Estimates, from a fitted model

For each compound: ML-estimated energy gap [electron volts]; ML-estimated thermal conductivity λ [W/(m K)]; ML-estimated melting point [K]
CaGdAgSe$_{3}$ [Cmcm, no. 63]: 2.14 0.99 1495
BiSBr$_{0.2}$I$_{0.8}$: 1.58 0.64 817
Cs2DyCu3Se4: 1.79 0.67 1331
P0.9Sb0.1: 0.57 5.5 902
InSb$_{0.5}$P$_{0.5}$: 0.58 7.1 962
RbBaCl$_{3}$: 7.57 1.04 1037
CsSbTe$_{3}$: 0.81 0.52 750
Ca0.97Sr0.03FeGe2O6: 2.65 3.47 1501
CBr$_{3.6}$Cl$_{0.4}$ [C2/c, no. 15]: 3.68 0.97 280
In$_{0.05}$Ga$_{0.95}$As: 1.33 17.0 1374
MnP$_{2}$Ge: 1.26 13.2 1169
Rb0.8Cs0.2HgSbSe3 [P21/c]: 1.71 0.351 774
K$_{0.75}$Cs$_{0.25}$Br: 6.88 1.69 949
Rb$_{4}$H$_{6}$FO$_{6}$Pr: 5.49 0.90 876
Nb2Tl3AgSe12: 1.00 0.59 902
CeNbSH$_{3}$O$_{7}$ [P4$_{1}$, no. 76]: 2.69 1.64 1024